Surrogate-model predictions

monoclinic HfO2, nearest-neighbour configuration of an extra Be atom between lattice sites and a single O vacancy / surrogate HSE06 / binding energy with the Fermi level at the host's own trapped hole's level -0.74 eV
4H-SiC, sodium atom at an interstitial site beside beryllium substituting for silicon / ML-HSE06 / binding energy (positive if they attract) (Be_Si(-1) + Na_i(+1) → Be_Si–Na_i(0)) 1.12 eV
α-Al2O3 (space group R-3c), F on O's site next to Ta on Al's site / ML-predicted HSE06 (remark: shallow levels aren't counted) / 0/-1 level relative to the VBM 6.56 eV
α-quartz SiO2, iron atom occupying a silicon site paired with a fluorine interstitial / ML-predicted HSE06 / binding energy associated with Fe_Si(-1) + F_i(-1) → Fe_Si–F_i(-2) -0.86 eV